A fitted model's guesses for possibly hypothetical materials (not calculations):

ML-r2SCAN+rVV10 shifted to the HSE06 gap gives Cu2C4N2H3SCl (space group P-1) a refractive index at long wavelengths of 2.14. ML-r2SCAN meta-GGA gives Ge2MoO5 (space group P2_1/c, No. 14) an estimated least direct gap slope with log volume of 1.11 eV.